Throughout this document, values are a machine-learned model's estimates of what the named functional would produce, not calculations or measurements. Some random noise has been added.

ML-estimated HSE06 predicts the complex binding energy (neutral defects, > 0 is attractive) for the (Re_{Si}–Sc_{i}) defect complex in zinc-blende SiGe (F-43m, #216, an ordered alloy) to be 2.0 eV.
The binding energy (positive if they attract) (between neutral defects) that ML-estimated HSE06 assigns to the vacancy-Sn pair (V_Si–Sn_Si) in zinc blende Si₀.₅Ge₀.₅ (F4̄3m, ordered alloy) is about 0.6 eV.
Our ML-estimated HSE06 estimate of the interstitial binding energy (relative to the existing neutral cluster and a distant neutral interstitial, positive if bound) for the complex formed when one platinum atom in an interstitial position joins the Zn2V cluster in diamond cubic silicon is about 3.68 eV.
The pair binding energy (positive if bound) for neutral defects obtained with ML-estimated HSE06 for the (Sn_Ge + F_Ge) complex in zinc-blende Si0.5Ge0.5 (ordered mixed crystal) is about 0.8 eV.
Note on V_Ge-Se_Si in zinc-blende Si0.5Ge0.5 (ordered mixed crystal): binding energy E_b for neutral pair from neutral constituents (positive if bound) with ML-estimated HSE06 is 1.7 eV.
The table lists the ML-estimated HSE06 binding energy (positive if they attract) (between neutral defects) for Be on Si's site next to Nb on Ge's site in zinc-blende SiGe (F-43m, an ordered alloy) as 1.5 eV.
According to ML-estimated HSE06, the E_b (neutral pair from neutral constituents, energy cost of separating the pair) for interstitial Cl neighboring a substitutional Re impurity (Cl_i–Re_Ge) in diamond-cubic germanium (Fd-3m, #227) equals about 1.3 eV.
Note on a substitutional Br dopant neighboring a substitutional Nb dopant in Ge (germanium): pairing energy (neutral pair from neutral constituents, energy released on pairing) with ML-estimated HSE06 is 1.91 eV.
Question: For the vacancy-dopant cluster P4V in diamond-cubic Ge (Fd-3m) with the Au_i defect attached (remark: all defects neutral), what is the binding energy of the added interstitial in ML-estimated HSE06? Answer: 3.8 eV.
The value we adopt for the ML-estimated HSE06 binding energy (positive if they attract) (between neutral defects) of Ru on Si's site next to Sr on Si's site in diamond cubic Si (Fd-3m) is about 2.05 eV.
Applied to Ag on Si's site next to B on Ge's site in zinc-blende SiGe (F-43m, an ordered alloy), ML-estimated HSE06 gives the binding energy Eb (neutral pair from neutral constituents, positive means attraction) as 0.2 eV.
In ML-estimated HSE06, the neutral-interstitial binding energy associated with an interstitial nitrogen atom attached to a vacancy with four S on neighbouring lattice sites in diamond-cubic Ge (Fd-3m) is 1.74 eV.
The value we adopt for the ML-estimated HSE06 total binding energy (energy released on assembling the neutral cluster from isolated neutral defects) of a single P3SeV defect in Ge is about 6.42 eV.
